Learned estimates of DFT results for known or invented materials (not calculations)

Q: What does ML-r²SCAN give for La2Yb3Al9Zn2 (space group Imma, no. 74)?
A: The reflectance (450 nm) is 59.1 %.

Task: estimate the ML-r²SCAN result for CuDy4Po8 (space group C2/m, no. 12).
Answer: reflectance (450 nm) 34.9 %

Q: What does ML-r²SCAN give for Ni2AgSi (space group P4/mmm, no. 123)?
A: The reflectance (450 nm) is 46.5 %.

Q: What does ML-r²SCAN give for Ti5Ru4Ag (space group Immm, no. 71)?
A: The reflectance (450 nm) is 57.0 %.

Q: What does ML-r²SCAN give for SrLa3Te4 (space group P4/mmm, no. 123)?
A: The reflectance (450 nm) is 15.5 %.

Task: estimate the ML-r²SCAN result for YPd2Al (space group P6_3/mmc, no. 194).
Answer: reflectance (450 nm) 36.6 %

Q: What does ML-r²SCAN+rVV10 give for GeLa4Te5 (space group I4/mmm, no. 139)?
A: The reflectance (450 nm) is 27.1 %.

Task: estimate the ML-r²SCAN result for Cu5AgIr4 (space group Pmmm, no. 47).
Answer: reflectance (450 nm) 65.1 %

Q: What does ML-r²SCAN give for CaAu4Sb (space group F-43m)?
A: The reflectance (450 nm) is 55.1 %.

Task: estimate the ML-r²SCAN result for Pd5Cu5Al2 (space group C2/m, no. 12).
Answer: reflectance (450 nm) 54.0 %

Q: What does ML-r²SCAN give for ZrTiZnCu2Sb (space group R3m, no. 160)?
A: The reflectance (450 nm) is 45.8 %.

Task: estimate the ML-r²SCAN result for Ho3TaTe2 (space group P-3m1, no. 164).
Answer: reflectance (450 nm) 38.0 %

Q: What does ML-r²SCAN give for La2In4CuAg (space group Amm2, no. 38)?
A: The reflectance (450 nm) is 55.2 %.

Q: What does ML-r²SCAN give for CrCd2 (space group C2/m, no. 12)?
A: The reflectance (450 nm) is 60.9 %.

Q: What does ML-r²SCAN+rVV10 give for Ti3InGeTePd3 (space group Pmmn, no. 59)?
A: The reflectance (450 nm) is 48.2 %.

Q: What does ML-r²SCAN give for Sc4RhGa3 (space group Pmm2, no. 25)?
A: The reflectance (450 nm) is 44.7 %.

Q: What does ML-r²SCAN give for Ca2LaGa6 (space group P6/mmm, no. 191)?
A: The reflectance (450 nm) is 41.5 %.

Task: estimate the ML-r²SCAN result for Ba5Y2 (space group C2/m).
Answer: reflectance (450 nm) 53.0 %

Q: What does ML-r²SCAN give for NbIrSi (space group Pnma, no. 62)?
A: The reflectance (450 nm) is 51.7 %.

Task: estimate the ML-r²SCAN result for LaZnAl4 (space group P6/mmm, no. 191).
Answer: reflectance (450 nm) 65.2 %

Task: estimate the ML-r²SCAN result for Ga3Al13 (space group Amm2, no. 38).
Answer: reflectance (450 nm) 91.0 %

Q: What does ML-r²SCAN give for Ca2YPt4Ga3 (space group P-4m2)?
A: The reflectance (450 nm) is 43.8 %.

Task: estimate the ML-r²SCAN result for Mo3Zn3B (space group P-1).
Answer: reflectance (450 nm) 52.0 %

Q: What does ML-r²SCAN give for Ti4AgC2 (space group Cmcm)?
A: The reflectance (450 nm) is 44.6 %.

Task: estimate the ML-r²SCAN result for YNi4Zn6 (space group I-42m, no. 121).
Answer: reflectance (450 nm) 56.4 %

Task: estimate the ML-r²SCAN result for Ca8Mg2Ga (space group C2/m, no. 12).
Answer: reflectance (450 nm) 54.8 %

Task: estimate the ML-r²SCAN result for Sr2MgAu4Al3 (space group P-4m2).
Answer: reflectance (450 nm) 69.0 %

Q: What does ML-r²SCAN give for Al2V3 (space group I4/mmm, no. 139)?
A: The reflectance (450 nm) is 53.9 %.

Q: What does ML-r²SCAN give for La4AuS2 (space group Cmcm)?
A: The reflectance (450 nm) is 30.4 %.

Q: What does ML-r²SCAN give for AuLaPt2Rh2 (space group P-3m1)?
A: The reflectance (450 nm) is 56.5 %.

Q: What does ML-r²SCAN give for PdIrGaAl (space group P4mm, no. 99)?
A: The reflectance (450 nm) is 39.1 %.

Q: What does ML-r²SCAN give for LaSc2Zn (space group P4/mmm, no. 123)?
A: The reflectance (450 nm) is 59.6 %.